Machine-learning estimates, not calculations

We ran ML-r2SCAN+rVV10 on orthorhombic PbCl2(101) on top of rhombohedral RbLuSe2(10-14) and found that its W_sep is 0.58 J m⁻². We ran ML-r2SCAN+rVV10 on fluorite-type NiSi2(111) on top of tetragonal BaTiO3(100) (remark: this method failed a lab check: work of separation) and found that its W_sep is 1.34 J m⁻². We ran ML-r2SCAN+rVV10 on orthorhombic IrGe(011) on top of C15 HfMo2(100) and found that its W_sep is 4.7 J m⁻². When tetragonal Cu2WS4(001) on top of tetragonal ZrO2(001) is calculated with ML-r2SCAN+rVV10, the W_sep is 0.28 J m⁻².